ML-r2SCAN shifted to the HSE06 gap gives Ba6Ca7H26 (space group Immm) an energy at which direct absorption first reaches 1 per micrometre of 3.76 eV.

ML-r2SCAN predicts that Hf₂Cr₃Si (space group R3̄m, #166) has a DOS at the Fermi level of 0.85 per eV per atom.

ML-r2SCAN gives Nb₂Ga₅Cu₉Ni₃ (space group Pmmm, #47) a SOC-corrected formation energy of -0.15 eV atom⁻¹.

ML-r2SCAN gives Ba₄SrY₃Mg₄Sn₄ (space group Amm2, #38) (remark: probably metallic, and in good metals electrons carry most of the heat) a minimal lattice thermal conductivity (k_min) of 0.420 W m-1 K-1.

ML-r2SCAN predicts that La₂MgS₄ (space group Pnma, #62) has a stabilisation energy of the electron polaron of 94 meV.

ML-r2SCAN gives Nb₅Si (space group Cmmm, #65) a plasmonic figure of merit −ε′/ε″ at 633 nm of 0.20.

ML-r2SCAN predicts that Ni3Be2Si2 (space group R-3m) has a plasmonic figure of merit −ε′/ε″ at 633 nm of 0.13.

ML-r2SCAN with HSE06's shift predicts that amorphous Y83B17 oxide (remark: a learned potential made the glass; this method failed a lab check) has an index of refraction (n) for 633 nm light of 1.935.

ML-r2SCAN predicts that Pd₃RhSb (space group C2/m, #12) has a worst-axis resistivity scaling figure of merit ρ_0 × λ of 18.5 ×10⁻¹⁶ Ω m².

ML-r2SCAN predicts that Y₂Ru₄As₃ (space group C2/m, #12) has a volume-normalised absorption cross-section of a small spherical particle in water over 700–1350 nm of 4.77 μm²/μm³.

ML-r2SCAN predicts that Cr₃Ta₂Ir₆ (space group Cmmm, #65) has a width of the energy range where the principal components of Re ε differ in sign of 0.000 eV.

ML-r2SCAN predicts that Ba₁₄Sn₁₃Ge (space group Ibam, #72) has a Poisson's ratio of 0.242.

ML-r2SCAN shifted to the HSE06 gap predicts that Na₂Mo₂O₇ (space group Cmce, #64) has a refractive index n_c at 589 nm of 1.98.

ML-r2SCAN+rVV10 and r2SCAN gives ZnGa₂Te₄ (space group I4̄, #82) a thin-film piezo coefficient e31f (max.) of 0.077 C/m2.

ML-r2SCAN predicts that Li14P2O3N6 (space group P-3) has an ab-plane hole mass of 3.3 m_e.

ML-r2SCAN gives Sc₂Fe₃Ir₇ (space group Cmmm, #65) a worst-axis resistivity scaling figure of merit ρ_0 × λ of 26.6 ×10⁻¹⁶ Ω m².

ML-r2SCAN gives Y₂LaIn (space group P4/mmm, #123) an optical reflectivity R at 550 nm of 56.3 %.

ML-r2SCAN gives CsAsBrF3 (space group I-42m) an optical anisotropy Δn of 0.161.

ML-HSE06 with spin–orbit coupling gives In0.4375Ga0.5625As0.625P0.375/Zn0.8125Cd0.1875S0.5625Se0.4375 on InP(001) a predicted band gap E_g of the first layer of 0.93 eV.

ML-HSE06 predicts that ordered Sn₀.₅Ge₀.₅Te(210) surface (space group Pnma, #62) (from the bulk band edges) has an E_vac − E_CBM of 4.12 eV.

ML-r2SCAN predicts that ZnP₂ (space group P4₃2₁2, #96) (at 300 K) has a coherence contribution to lattice thermal conductivity in percent of 0.5.

ML-r2SCAN gives SrNiGe₂O₆ (space group C2/c, #15) a stabilisation energy of the electron polaron of 102 meV.

ML-r2SCAN with HSE06 band edges gives a H interstitial (Hᵢ) in SrBiO₂Br (space group Cmcm, #63) (in the growth that favours it most) (remark: further charges may be stable) a defect formation energy ΔH_D,q (q = -1, E_F = E_V) of 5.15 eV.

ML-r2SCAN+rVV10 predicts that Cu₂HgTiSe₄ (space group I4̄2m, #121) (at 300 K) has a lattice heat conductivity of 1.03 W m-1 K-1.